Surrogate-model predictions

Within surrogate HSE06, a complex of a Cu substitutional and C at an interstitial site in diamond cubic Si is found to have a complex binding energy for Cu_Si× + Cᵢ× -> (Cu_Si-Cᵢ)× (positive means attraction) of 1.65 eV. Within estimated HSE06, a complex of Mn at an interstitial site and interstitial O in m-ZrO₂ is found to have a complex binding energy for Mnᵢ••• + Oᵢ× -> (Mnᵢ-Oᵢ)••• (positive means attraction) of 0.41 eV. A complex of N-site F and a vacant B site in h-BN was studied in estimated HSE06, where its complex binding energy for F_N× + Va_B′ -> (F_N-Va_B)′ (positive means attraction) equals 5.66 eV. A complex of Ti-site La and Ti-site Zr in tetragonal TiSrO₃ was studied in ML-estimated HSE06 (remark: shallow levels aren't counted), where its (0/-) acceptor level below the conduction band equals 2.75 eV. Within surrogate HSE06, Nb on Al's site next to Zr on Al's site in wurtzite AlN (space group P63mc) is found to have a complex binding energy for Fermi level at the conduction band minimum (positive means attraction) of 1.3 eV. A complex of O-site Si and Hf-site W in monoclinic HfO₂ was studied in estimated HSE06, where its complex binding energy for Si_O′ + W_Hf• -> (Si_O-W_Hf)× (positive means attraction) equals 2.4 eV. A complex of Se-site O and Be at an interstitial site in zinc-blende ZnSe (space group #216) was studied in surrogate HSE06 (remark: shallow levels aren't counted), where its (2+/0) transition level below the conduction band equals 0.44 eV. A complex of a S substitutional and a Te substitutional in cubic C (space group #227) was studied in ML-predicted HSE06 (remark: shallow levels aren't counted), where its (+/0) donor level above the valence band equals 3.02 eV. Within ML-predicted r²SCAN, Cl hopping between interstitial positions in garnet Al₅Y₃O₁₂ (3+ charge state) is found to have a migration barrier of 1.6 eV. A complex of O-site As and Ti-site Ga in anatase TiO₂ was studied in estimated HSE06, where its complex binding energy for Fermi level at the host's own trapped hole's level (positive means attraction) equals 1.21 eV. Ga on Si's site next to Se on O's site in α-quartz SiO2 (space group P3221) was studied in ML-HSE06 (remark: shallow levels aren't counted), where its (+/0) donor level below the conduction band equals 5.53 eV. Within estimated HSE06, a complex of Ga-site Nb and C at an interstitial site in wurtzite GaN is found to have a complex binding energy for Nb_Ga• + Cᵢ× -> (Nb_Ga-Cᵢ)• (positive means attraction) of 1.35 eV. Within surrogate HSE06, a complex of an O substitutional and H at an interstitial site in diamond-cubic Ge (space group #227) is found to have a complex binding energy for O_Ge× + Hᵢ′ -> (O_Ge-Hᵢ)′ (positive means attraction) of 1.9 eV. Bi hopping between interstitial positions in cuprite Cu₂O (5+ charge state) was studied in ML-estimated r²SCAN, where its migration barrier equals 1.45 eV. Within surrogate HSE06, a complex of Si-site Mg and C-site W in 4H-SiC (space group #186) (remark: shallow levels aren't counted) is found to have a (+/0) donor level below the conduction band of 2.71 eV. A complex of Si-site Ta and interstitial Hf in hafnon (HfSiO₄) was studied in estimated HSE06 (remark: shallow levels aren't counted), where its (-/2-) double acceptor level above the valence band equals 6.67 eV.